Estimates for ideal, clean interfaces

## HfRu(110) on top of ZrB12(111)
surrogate r²SCAN+rVV10 results
work of separation W_sep: 5.29 J m⁻²

## Fm-3m TbAs(100) on P21/c MoO2(010)
surrogate r²SCAN+rVV10 results
work of separation W_sep: 1.18 J m⁻²

## NaMgF3(101) on top of MgTe(11-20)
surrogate r²SCAN+rVV10 results
work of separation W_sep: 0.69 J m⁻²

## K(110) on top of NdGa2(0001)
surrogate r²SCAN+rVV10 results
work of separation W_sep: 1.04 J m⁻²

## TaC(100) on top of Ca2PI(10-14)
surrogate r²SCAN+rVV10 results
remark: this method failed a lab check: work of separation
work of separation W_sep: 0.72 J m⁻²

## Pd4Se(100) on top of LaRu2(100)
surrogate r²SCAN+rVV10 results
work of separation W_sep: 3.86 J m⁻²

## Sc2C(0001) on top of Nb2Se(001)
surrogate r²SCAN+rVV10 results
work of separation W_sep: 2.09 J m⁻²

## LaH2(111) on top of Cu(100)
surrogate r²SCAN+rVV10 results
work of separation W_sep: 1.96 J m⁻²

## Mg(0001) on top of cubic SrZrO3(110)
surrogate r²SCAN+rVV10 results
remark: this method failed a lab check: work of separation
work of separation W_sep: 1.09 J m⁻²

## Cu3Au(111) on top of Nb4AlC3(0001)
surrogate r²SCAN+rVV10 results
work of separation W_sep: 3.89 J m⁻²

## P63/mmc PdTe(10-10) on P63/mmc Ti2InN(0001)
surrogate r²SCAN+rVV10 results
work of separation W_sep: 3.45 J m⁻²

## Pm-3m CoGa(110) on P-3m1 Pr2O2Se(0001)
surrogate r²SCAN+rVV10 results
remark: this method failed a lab check: work of separation
work of separation W_sep: 1.05 J m⁻²

## Ta(100) on top of GaSe(0001) [P63/mmc]
surrogate r²SCAN+rVV10 results
remark: this method failed a lab check: work of separation
work of separation W_sep: 2.05 J m⁻²

## SrGa4(112) on top of YbIn(111)
surrogate r²SCAN+rVV10 results
work of separation W_sep: 1.67 J m⁻²

## TaAs(001) on top of Si(100)
surrogate r²SCAN+rVV10 results
remark: this method failed a lab check: work of separation
work of separation W_sep: 3.57 J m⁻²

## Rh(111) on BaO-ended BaSnO3(001) (cubic perovskite structure)
surrogate r²SCAN+rVV10 results
remark: this method failed a lab check: a work of adhesion's change between two substrates
work of separation W_sep: 0.93 J m⁻²